Ca-Cu-Ag compound CaCu4Ag [F-43m] / ML-r²SCAN / −ε′/ε″ (633 nm): 0.73
MnRh2Ga3 [P4/mmm] / ML-r²SCAN / −ε′/ε″ (633 nm): 0.07
Hf-Zr-Pd-Rh compound Hf3Zr15PdRh2 [Pm] / ML-r²SCAN / −ε′/ε″ (633 nm): 0.14
La-Zn-Au compound La4ZnAu [P-3m1] / ML-r²SCAN / −ε′/ε″ (633 nm): 0.42
Ni-Pd-Ga compound NiPd3Ga4 [P4/mmm] / ML-r²SCAN / −ε′/ε″ (633 nm): 0.34
V-Ta-Pt compound VTaPt2 [P4/mmm] / ML-r²SCAN / −ε′/ε″ (633 nm): 0.09
Sr-Au-Nb-Zn compound SrAuNb2Zn [Imm2] / ML-r²SCAN / −ε′/ε″ (633 nm): 0.06
Y-Mg-Ag compound Y2Mg12Ag5 [R-3m] / ML-r²SCAN / −ε′/ε″ (633 nm): 0.54